Machine-learning estimates, not calculations

HfSiO4 (No. 141), Be-La pair (Be(Si)–La(Si)) by ML-HSE06 => E_b (Be(Si)⁰ + La(Si)¹⁺ ⇌ (Be(Si)-La(Si))¹⁺, positive if bound) 2.19 eV
2H-AlN, Hf-Re pair (Hf(Al)–Re(Al)) by ML-estimated HSE06 => E_b (Fermi level in the middle of the gap, positive if bound) -0.09 eV
wurtzite ZnO (P63mc), Ga on Zn's site next to interstitial Zn by ML-predicted HSE06 => E_b (Ga(Zn)¹⁺ + Zn(i)²⁺ + 2 e⁻ ⇌ (Ga(Zn)-Zn(i))¹⁺, positive if bound) -0.55 eV
ferroelectric orthorhombic HfO2, Re-H pair (Re(Hf)–H(i)) by surrogate HSE06 => E_b (Re(Hf)¹⁻ + H(i)¹⁻ ⇌ (Re(Hf)-H(i))²⁻, positive if bound) 0.33 eV
rocksalt MgO, C-P pair (C(O)–P(O)) by ML-HSE06 => E_b (Fermi level at the conduction band minimum, positive if bound) -0.25 eV
monoclinic Ga2O3, Hf-Mn pair (Hf(Ga)–Mn(Ga)) by estimated HSE06 => E_b (Fermi level in the middle of the gap, positive if bound) 0.13 eV
beta-Si3N4 (P63/m), La on Si's site next to a vacancy of Si by estimated HSE06 => E_b (La(Si)⁰ + v(Si)⁰ ⇌ (La(Si)-v(Si))⁰, positive if bound) 3.19 eV
zincblende GaAs (No. 216), Ge-Sn pair (Ge(Ga)–Sn(Ga)) by ML-estimated HSE06 => E_b (Fermi level at the valence band maximum, positive if bound) -0.28 eV
rutile (TiO2), Be-Ni pair (Be(Ti)–Ni(Ti)) by estimated HSE06 => E_b (Be(Ti)¹⁺ + Ni(Ti)⁰ ⇌ (Be(Ti)-Ni(Ti))¹⁺, positive if bound) 0.65 eV
ZB InP, Be-Re pair (Be(In)–Re(In)) by ML-estimated HSE06 => E_b (neutral pair from neutral constituents, positive if bound) 1.32 eV
α-quartz GeO2 (P3121), Ti on Ge's site next to interstitial O by ML-HSE06 => E_b (Ti(Ge)⁰ + O(i)¹⁺ ⇌ (Ti(Ge)-O(i))¹⁺, positive if bound) 0.56 eV
cubic Y2O3, Sc-H pair (Sc(Y)–H(i)) by ML-HSE06 => E_b (neutral pair from neutral constituents, positive if bound) 0.15 eV
α-GaN, Sr-Ni pair (Sr(Ga)–Ni(i)) by ML-HSE06 => E_b (Sr(Ga)¹⁻ + Ni(i)¹⁺ ⇌ (Sr(Ga)-Ni(i))⁰, positive if bound) 0.84 eV
CuAu-I ordered In0.5Ga0.5As (No. 115), Be-Re pair (Be(Ga)–Re(Ga)), an ordered alloy by ML-predicted HSE06 => E_b (Be(Ga)¹⁻ + Re(Ga)¹⁺ ⇌ (Be(Ga)-Re(Ga))⁰, positive if bound) 0.28 eV
h-BN (No. 194), C-Ga pair (C(B)–Ga(B)) by ML-estimated HSE06 => E_b (C(B)⁰ + Ga(B)²⁻ ⇌ (C(B)-Ga(B))²⁻, positive if bound) 0.44 eV
Si2N2O (Cmc21), B on Si's site next to interstitial Na by surrogate HSE06 => E_b (Fermi level in the middle of the gap, positive if bound) 1.19 eV
zincblende ZnSe, Sb-H pair (Sb(Zn)–H(i)) by ML-HSE06 => E_b (neutral pair from neutral constituents, positive if bound) 1.73 eV
α-Al2O3 (No. 167), Nb-O pair (Nb(Al)–O(i)) by ML-estimated HSE06 => E_b (Nb(Al)²⁺ + O(i)¹⁺ ⇌ (Nb(Al)-O(i))³⁺, positive if bound) -0.69 eV
ordered Hf0.5Zr0.5O2 (No. 7), Ga-S pair (Ga(Zr)–S(O)), an ordered alloy by ML-estimated HSE06 => E_b (Ga(Zr)³⁻ + S(O)⁰ ⇌ (Ga(Zr)-S(O))³⁻, positive if bound) 0.96 eV
alpha-quartz SiO2, Ag-Zr pair (Ag(Si)–Zr(Si)) by surrogate HSE06 => E_b (neutral pair from neutral constituents, positive if bound) 0.75 eV
molybdenite (MoS2) (No. 194), Ba-vacancy pair (Ba(Mo)–v(Mo)) by estimated HSE06 => E_b (Ba(Mo)¹⁻ + v(Mo)¹⁻ ⇌ (Ba(Mo)-v(Mo))²⁻, positive if bound) 2.26 eV
tetragonal rutile SnO2, Ca-Cu pair (Ca(Sn)–Cu(Sn)) by ML-predicted HSE06 => E_b (Ca(Sn)¹⁻ + Cu(Sn)¹⁻ ⇌ (Ca(Sn)-Cu(Sn))²⁻, positive if bound) 0.8 eV
ZnGaInO4 (No. 10), B-W pair (B(In)–W(Ga)), an ordered alloy by ML-predicted HSE06 => E_b (Fermi level in the middle of the gap, positive if bound) 0.48 eV
diamond cubic Si (No. 227), Co-Li pair (Co(i)–Li(i)) by ML-estimated HSE06 => E_b (Co(i)⁰ + Li(i)¹⁺ ⇌ (Co(i)-Li(i))¹⁺, positive if bound) 0.13 eV